A fitted model's guesses for materials that may not exist (not calculations)

[ML-r²SCAN+U] V2NiCaO7 in P-1, at 300 K: frequency at 90% cumulative lattice thermal conductivity = 235 cm⁻¹
[ML-r²SCAN with spin–orbit coupling] CaAsO3 in C2/c: spin-splitting energy ΔE (CB) = 0 meV
[ML-r²SCAN+rVV10] Ti4Sr2Po2SbF3 in Fmm2: maximum Drude plasma frequency = 1.4 eV
[ML-r²SCAN+rVV10 and r²SCAN] Sr3Sb2P in P-62m: h⁺ polaron binding energy = 18 meV